{"formula": "Sr4SbAsSe", "sg": "I4mm", "case": "P on As's site, in the growth that favours it most", "xc": "ML-r2SCAN+rVV10 with HSE06 band edges", "remark": "further charges may be stable", "formation energy (E_F = E_g/2) [eV]": 0.15}
{"formula": "B2MgO2S2", "sg": "P63mc, No. 186", "case": "point defect N_O, in the growth regime where the defect forms most readily", "xc": "ML-r2SCAN+rVV10 with HSE06 band edges", "remark": "further charges may be stable", "formation energy (E_F = E_g/2) [eV]": 0.74}
{"formula": "ZrO2", "sg": "P42/nmc", "case": "N on O's site, in the growth that favours it most", "xc": "ML-r2SCAN with HSE06 band edges", "remark": "further charges may be stable", "formation energy (E_F = E_g/2) [eV]": 1.41}
{"formula": "intermetallic BaCaSn", "sg": "Pnma, No. 62", "case": "point defect V_Sn, in the growth regime where the defect forms most readily", "xc": "ML-r2SCAN with HSE06 band edges", "remark": "further charges may be stable", "formation energy (E_F = E_g/2) [eV]": 0.52}